Properties predicted by machine learning for real and hypothetical materials (not simulated directly)

| compound | symmetry | system | functional | remark | result |
|---|---|---|---|---|---|
| BaCo(CO₃)₂ | R3̄ | - | ML-HSE06, on the structure from r2SCAN+U | - | high-frequency relative permittivity 2.91 |
| Y₂Ag₂As₂Se₅ | P2₁2₁2₁ | - | ML-DFT-HSE06 | - | estimated band gap Eg 1.50 eV |
| In₀.₄₃₇₅Al₀.₅Ga₀.₀₆₂₅Sb/Al₀.₆₈₇₅Ga₀.₃₁₂₅Sb interface, (001) orientation, at the in-plane lattice constant of GaSb | - | - | ML-HSE06 + spin-orbit coupling | this method failed a lab check | VBO (In₀.₄₃₇₅Al₀.₅Ga₀.₀₆₂₅Sb − Al₀.₆₈₇₅Ga₀.₃₁₂₅Sb) 0.21 eV |
| Ti₆Co₅Ga | Immm | - | ML-DFT-r2SCAN | - | enthalpy of formation -0.40 eV atom⁻¹ |
| In0.75Al0.25As/In0.25Ga0.75As0.5Sb0.5 on In0.6875Al0.3125As(001) | - | - | ML-HSE06 + spin-orbit coupling | this method failed a lab check | VBO (In₀.₇₅Al₀.₂₅As − In₀.₂₅Ga₀.₇₅As₀.₅Sb₀.₅) -0.52 eV |
| Sn(OH)I | P2₁/m | hydrogen interstitial (Hᵢ), under the most favorable growth conditions for the defect | ML-r2SCAN with HSE06 band edges | further charges may be stable | formation energy (EF = Eg/2) 1.43 eV |
| Ge₂₁Si₉Se₄₅Te₂₅ glass | - | - | ML-DFT-r2SCAN | a learned potential made the glass | low-frequency dielectric constant 11.2 |
| NiFe₂Zn₃ | P4/mmm | - | ML-DFT-r2SCAN | - | compression modulus 144 GPa |